Estimates from a network trained on simulations for materials that may not exist:

LaV4Pd6O in Cmcm was studied in ML-DFT-r2SCAN, where its Drude plasma frequency equals 1.7 eV.

ZrTi4Ga2 in Cmmm was studied in ML-r²SCAN, from the Fermi surface, where its mean plasma energy ħω_p equals 3.0 eV.

Within ML-DFT-r2SCAN, V12PdGe3 in Pmmm is found to have a Drude plasma frequency of 2.0 eV.

Nb8Ta in P-1 was studied in ML-DFT-r2SCAN, where its Drude plasma frequency equals 6.8 eV.

Within ML-DFT-r2SCAN, NbIr5Sn2 in I4/mmm is found to have a Drude plasma frequency of 3.5 eV.

Within ML-r²SCAN+rVV10, Rb2Sr3Ca6Pt in R3m is found to have a Drude plasma frequency of 2.1 eV.

Within ML-DFT-r2SCAN, Co2Ni5Pd5 in P1 is found to have a Drude plasma frequency of 5.2 eV.

Within ML-DFT-r2SCAN, Y9In12Ga3Ir8Pd4 in R3m is found to have a Drude plasma frequency of 2.7 eV.